# Output of a DFT surrogate for materials that may not exist (not first-principles results)

ML-r2SCAN predicts that MgAl5Bi (P4/mmm, tetragonal) has a mean interband ε″ (800–2500 nm) of 72.6.
ML-r2SCAN gives Mg7ZnFe3Ni2AgPt2 (R-3m) a ferromagnetic stabilization energy relative to the lowest competing magnetic order of -12 meV per magnetic atom.
ML-r2SCAN+U predicts that LaNiInRuO6 (P42) has a Ranganathan–Ostoja-Starzewski anisotropy index of 0.255.
ML-r2SCAN gives Th2CdB10 (Cm, monoclinic) a reflectance at 633 nm of 42.1 %.